None of the values below was calculated or measured; each is a machine-learned estimate of what the named method would yield. Some random noise has been added.

If surrogate r2SCAN is used for an interface between calcium and SiGe (001) containing a substitutional phosphorus atom (remark: an idealized interface), the resulting energy of segregation (dopant at the optimal interface site minus dopant in the semiconductor) is -0.4 eV.
The value we adopt for the surrogate r2SCAN interfacial dopant segregation energy of the chlorine interstitial at an interface site in the strontium monosilicide/silicon (110) stack (remark: an idealized interface) is -4.28 eV.
System: the Pd_i defect sitting between the a-Zr$_{0.7}$La$_{0.3}$O$_{1.85}$ film and the silicon (001) surface (remark: an idealized interface; a learned potential made the glass); functional: surrogate r2SCAN; segregation energy (minimum dopant energy over interface sites minus its energy within the semiconductor): about -0.5 eV.
For an interstitial tantalum atom at an interface site in the a-Y$_{0.8}$Sr$_{0.2}$O$_{1.4}$/silicon (001) stack (remark: an idealized interface; a learned potential made the glass), the interface segregation energy (referenced to the dopant inside the semiconductor, negative if the best interface site attracts it) at the surrogate r2SCAN level of theory is 0.14 eV.
Note on arsenic at a site normally held by Si at the buried interface of YZn$_3$ (relaxed from COD 2106397)-covered silicon (110) (remark: an idealized interface): best-site segregation energy (interface minus semiconductor interior) with surrogate r2SCAN is -1.26 eV.
[surrogate r2SCAN] The dopant segregation energy (positive if the dopant prefers the semiconductor interior to every interface site) for an extra gold atom between lattice sites in the interfacial region of Cu$_3$Se$_2$ (relaxed from COD 9009856)/silicon (001) (remark: an idealized interface) is -1.9 eV.
With the surrogate r2SCAN functional, the segregation energy (energy change on moving the dopant from inside the semiconductor to its most stable interface site) for an interface between ruthenium and SiGe (001) containing the tellurium-on-Si substitution (remark: an idealized interface) works out to -1.7 eV.
The surrogate r2SCAN bulk-to-interface segregation energy for the manganese interstitial placed at the Hf$_5$Ge$_3$-on-silicon (111) interface (remark: an idealized interface) is about -3.6 eV.
The bulk-to-interface transfer energy (dopant energy at the best interface site minus that in the semiconductor) obtained with surrogate r2SCAN for the YIn/silicon (111) heterointerface hosting a substitutional tin atom (remark: an idealized interface) is -0.5 eV.
Our surrogate r2SCAN estimate of the bulk-to-interface segregation energy for vanadium disilicide on SiGe (001) with oxygen at an interstitial site at the interface (remark: an idealized interface) is -1.1 eV.
With the surrogate r2SCAN functional, the segregation energy (energy change on moving the dopant from inside the semiconductor to its most stable interface site) for an interface between Nb$_3$Ga$_2$ (relaxed from COD 1523839) and SiGe (110) containing one antimony atom in place of a host Si atom (remark: an idealized interface) works out to -1.0 eV.
The interfacial dopant segregation energy for one carbon atom in an interstitial position where lead meets silicon (001) (remark: an idealized interface), according to surrogate r2SCAN, is about -1.70 eV.
For reference, the surrogate r2SCAN solute segregation energy (energy with the dopant at its preferred interface site less that with it in the semiconductor) for boron at a site normally held by Si in the interfacial region of V$_3$Pd/silicon (110) (remark: an idealized interface) is about -0.7 eV.
Turning to one hafnium atom in an interstitial position at the interface between Hf$_2$Au and silicon (110) (remark: an idealized interface), the surrogate r2SCAN dopant segregation energy (positive if the dopant prefers the semiconductor interior to every interface site) amounts to -2.8 eV.
The surrogate r2SCAN result for the bulk-to-interface transfer energy (dopant energy at the best interface site minus that in the semiconductor) of the Pt_i defect where titanium aluminide meets SiGe (110) (remark: an idealized interface) is -2.71 eV.
The surrogate r2SCAN value of the bulk-to-interface transfer energy (dopant energy at the best interface site minus that in the semiconductor) for the O_i defect in the interfacial region of Hf$_3$Ge$_2$ (U3Si2 type)/silicon (001) (remark: an idealized interface) is -1.73 eV.
